Crystal, Symmetry, Case, Functional, Remark, Result
Ca3MnCoP4, C2/m, -, ML-r2SCAN, -, absorption of a small sphere in water (400 to 700 nm) 16 μm²/μm³
MnNbN, P4/nmm, -, ML-r2SCAN, -, size of the spin polarisation at Fermi level 0 %
PdSr3Ga, Cmcm, -, ML-r²SCAN+rVV10, -, net magnetic moment 0.00 μB/atom
ZnAgGe3Rh, P-1, -, ML-r2SCAN, -, cohesive energy 3.6 eV/atom
K7O2ICl2, I4/mmm, (1 1 0) surface, ML-r2SCAN, -, estimated gap at face 1.4 eV
Hf7ZrAl7Co12Rh, R-3m, -, ML-r2SCAN, -, largest atomic moment 1.2 μB
CaAlCr3VO8, P-1, -, ML-r²SCAN+U, -, estimated least direct gap 1.5 eV
Ca2RhZn4Si3, P-4m2, -, ML-r2SCAN, -, interband ε2 (3 eV) 15
calcium pentafluoroaluminate, C2/c, evaluated at temperature T = 300 K, ML-r2SCAN, -, lattice thermal conductivity in 100 nm grains 3.6 W/(m K)
Sr2LaGa3Si6Ge3, I4mm, -, ML-r2SCAN, -, mean sound speed 2.7 km/s
CoMg7, P-6m2, -, ML-r2SCAN, -, least unscreened plasma energy over polarisations 4.3 eV
rubidium hexachloroplatinate, Fm-3m, "V_Pt defect, growth conditions most conducive to defect formation", ML-r²SCAN+rVV10 with HSE06 band edges, further charges may be stable, formation energy with Fermi level at valence band top (charge 0) 5.4 eV
ScSBr, Pmmn, -, ML-r²SCAN+rVV10, -, highest phonon frequency 392 cm-1
Ti6Nb3Zn9W4, P4/mbm, -, ML-r2SCAN, -, least unscreened plasma energy over polarisations 1.6 eV
lanthanum silver oxysulfide, P4/nmm, (1 0 2) surface, ML-r2SCAN, -, filled surface states above valence top 0.42 eV
Li2Mn(IO3)6, R-3, evaluated at temperature T = 300 K, ML-r2SCAN, -, median lifetime (heat carriers) 7 ps
"AlAs(110) (F-43m)/InP(111)A (F-43m) interface, coincidence cell 2", -, -, ML-r²SCAN+rVV10 with HSE06 band edges, -, conduction offset (film less substrate) 0.5 eV
BiCuS, Pnma, -, ML-r2SCAN, -, interband ε2 (0.5 eV) 5
Ga2CuN, Cmcm, -, ML-r2SCAN, -, permittivity at 633 nm (ε1) 5
BaSnCuO4, I4mm, -, ML-r²SCAN+U, -, Debye temperature 412 K
Ga4Te3, Pnnm, -, ML-r²SCAN+rVV10, -, vibrational free energy (298 K) -53 meV/atom
K4Ag6BaF24, I4, -, ML-r2SCAN, -, hole mass (in the ab plane) 20 m_e
Sc2Pd3Ni, P-3m1, -, ML-r2SCAN, -, longitudinal sound speed 4.7 km/s
Ba4AlAu3, Pmm2, -, ML-r2SCAN, -, formation energy with spin-orbit coupling -0.6 eV/atom